Surrogate-model predictions

P63/mmc Ru(0001) on I41md TaP(103)
functional: ML-estimated r²SCAN+rVV10
work of separation: 4.02 J/m2

YF₃(111)/Bi(0001) interface
functional: ML-estimated r²SCAN+rVV10
remark: this method failed a lab check: a work of adhesion's change between two substrates
work of separation: 0.28 J/m2

B₆O(0001) deposited on hexagonal BN(0001)
functional: ML-estimated r²SCAN+rVV10
work of separation: 0.45 J/m2

C2/m CuNbO3(110) on F-43m BP(100)
functional: ML-estimated r²SCAN+rVV10
work of separation: 2.96 J/m2